These calculated values have been blurred a little, so none is exact.

The approximate r2SCAN meta-GGA number for the lowest energy found relative to the nearest pair (charge 0, 5.91 Å apart) of the Cd_In-Sn_In associate in zinc blende indium phosphide (#216) is 0.02 eV.
The approximate r2SCAN meta-GGA number for the lowest energy found relative to the nearest pair (charge 0, 3.61 Å apart) of the C_Si-Si_C associate in 4H-silicon carbide is about 2.30 eV.
For reference, the approximate r2SCAN meta-GGA lowest energy found relative to the nearest pair (charge +3, 4.81 Å apart) for F on O's site next to a vacancy of O in monoclinic ZrO2 (P21/c) is about 0.05 eV.
If you need the lowest energy found relative to the nearest pair (charge -3, 4.45 Å apart) for the C_O-In_Hf associate in monoclinic hafnium oxide, approximate r2SCAN meta-GGA gives about -0.09 eV.
In the approximate r2SCAN meta-GGA description of the C_O-Hf_Zr associate in monoclinic zirconia, the lowest energy found relative to the nearest pair (charge -2, 4.05 Å apart) is about -0.1 eV.
We consider the Zr_La-Vac_O associate in hexagonal lanthanum oxide (#164), for which the approximate r2SCAN meta-GGA lowest energy found relative to the nearest pair (charge +3, 4.59 Å apart) is about 0.7 eV.
The value we adopt for the approximate r2SCAN meta-GGA lowest energy found relative to the nearest pair (charge +1, 4.37 Å apart) of the Si_Al-Y_Al associate in wurtzite aluminum nitride is 0.07 eV.
Going by approximate r2SCAN meta-GGA, the lowest energy found relative to the nearest pair (charge -3, 4.21 Å apart) for the Al_Zr-C_O associate in HZO (HfZrO4) (#7, long-range-ordered alloy) should be -0.2 eV.
